{"compound": "Ca3Sc6Ni18Sn2Au6", "space_group": "P4/mmm", "method": "ML-r²SCAN", "absorption cross section per unit volume of a small sphere in water from 700 to 1350 nm [μm²/μm³]": 4.55}
{"compound": "ScPd5Sn2", "space_group": "No. 71", "method": "ML-r²SCAN", "absorption cross section per unit volume of a small sphere in water from 700 to 1350 nm [μm²/μm³]": 5.66}